Calculated results with some random noise added

| crystal | system | method | remark | pairing energy for N_i[+2] + N_i[+2] → (N_i-N_i)[+4] (positive means attraction) [eV] |
|---|---|---|---|---|
| monoclinic hafnium oxide | N–N defect pair (N_i–N_i) | approximate HSE06 | N_i can rearrange into a lower defect | 0.45 |